crystal; space group; case; theory; result
Ti2RhCu; #44; -; ML-r2SCAN; unscreened free-carrier plasma energy ħω_p 3.4 eV
LiV2S4; #227; -; ML-r2SCAN; imaginary part of the dielectric constant due to interband transitions at 5 eV 6.7
NiCuSi2; #10; -; ML-r2SCAN; total DOS at the Fermi energy 0.26 per eV per atom
Ti5YCo4; P4/mmm; -; ML-r2SCAN; spin polarization at the Fermi level 47 %
La2Rh4GaSi3; #115; -; ML-r2SCAN; second-order elastic constant C33 198 GPa
TiO2(101) (rutile structure) with a La(001) overlayer; -; -; ML-r2SCAN+rVV10; separation between the metal and substrate slabs 1.4 angstrom
TlYBeF6; #11; -; ML-r2SCAN + spin-orbit coupling; spin-splitting coefficient α for conduction electrons 0.000 eV Å
SrPt2Se3; #92; evaluated at temperature T = 300 K; ML-r2SCAN; median mean free path of heat-carrying phonons 8 nm